Machine-learning estimates, not calculations

tetragonal GeO₂, Be–N defect pair (Beᵢ–N_O) by ML-predicted HSE06 → binding energy of the complex (N_O[-1] + Beᵢ[+2] ⇌ (N_O-Beᵢ)[+1], isolated defects minus complex) 1.86 eV
baddeleyite-type HfO₂, H–Ag defect pair (Hᵢ–Ag_Hf) by surrogate HSE06 → binding energy of the complex (Fermi energy at mid-gap, isolated defects minus complex) 1.46 eV
hexagonal GaN, Mn–C defect pair (Mnᵢ–C_Ga) by surrogate HSE06 → binding energy of the complex (C_Ga[+1] + Mnᵢ[0] ⇌ (C_Ga-Mnᵢ)[+1], isolated defects minus complex) 1.76 eV
zinc-blende GaAs (F-43m), Nb–Li defect pair (Nb_Ga–Li_Ga) by surrogate HSE06 → binding energy of the complex (Li_Ga[-2] + Nb_Ga[+2] ⇌ (Li_Ga-Nb_Ga)[0], isolated defects minus complex) 1.19 eV
β-Ga₂O₃ (C2/m), K–N defect pair (Kᵢ–N_O) by ML-predicted HSE06 → binding energy of the complex (N_O[0] + Kᵢ[+1] ⇌ (N_O-Kᵢ)[+1], isolated defects minus complex) -0.01 eV
rutile SnO₂, Sr–C defect pair (Sr_Sn–C_O) by surrogate HSE06 → binding energy of the complex (Fermi energy at mid-gap, isolated defects minus complex) 4.53 eV
MgO (Fm-3m), vacancy–In defect pair (v_Mg–In_Mg) by ML-estimated HSE06 → binding energy of the complex (In_Mg[+1] + v_Mg[-1] ⇌ (In_Mg-v_Mg)[0], isolated defects minus complex) 0.59 eV
ordered Hf₀.₅Zr₀.₅O₂ (Pc), Sc–N defect pair (Sc_Zr–N_O), an ordered alloy by estimated HSE06 → binding energy of the complex (N_O[+3] + Sc_Zr[-1] ⇌ (N_O-Sc_Zr)[+2], isolated defects minus complex) 0.93 eV
zinc-blende CdTe, La–Fe defect pair (La_Cd–Fe_Cd) by surrogate HSE06 → binding energy of the complex (neutral pair from neutral constituents, isolated defects minus complex) 0.17 eV
wurtzite ZnO, Ni–Mn defect pair (Niᵢ–Mn_Zn) by ML-predicted HSE06 → binding energy of the complex (Mn_Zn[0] + Niᵢ[0] ⇌ (Mn_Zn-Niᵢ)[0], isolated defects minus complex) 0.43 eV
w-AlN, Ti–Nb defect pair (Ti_Al–Nb_Al) by ML-HSE06 → binding energy of the complex (Nb_Al[0] + Ti_Al[-1] ⇌ (Nb_Al-Ti_Al)[-1], isolated defects minus complex) 0.83 eV
4H-SiC, Ti–Bi defect pair (Ti_Si–Bi_Si) by ML-estimated HSE06 → binding energy of the complex (Bi_Si[-1] + Ti_Si[0] ⇌ (Bi_Si-Ti_Si)[-1], isolated defects minus complex) 0.26 eV
β-Si₃N₄, K–vacancy defect pair (Kᵢ–v_Si) by ML-predicted HSE06 → binding energy of the complex (neutral pair from neutral constituents, isolated defects minus complex) 6.87 eV
diamond cubic Si (Fd-3m), O on Si's site next to interstitial Co by ML-predicted HSE06 → binding energy of the complex (Fermi energy at the valence band edge, isolated defects minus complex) 0.29 eV
cubic BAs (No. 216), pair made of substitutional Br on the As site and substitutional Be on the B site by ML-HSE06 → binding energy of the complex (neutral pair from neutral constituents, isolated defects minus complex) 2.46 eV
m-ZrO₂, Fe–Ca defect pair (Feᵢ–Ca_Zr) by surrogate HSE06 → binding energy of the complex (Fermi energy at mid-gap, isolated defects minus complex) 0.94 eV